# Properties predicted by machine learning (not simulated directly)

Within ML-r²SCAN, AlP(110) covered by ReSi is found to have an interface energy of 1.64 J/m².
Within ML-r²SCAN, Zr3In on GaN(000-1) is found to have an interface energy of -1.76 J/m².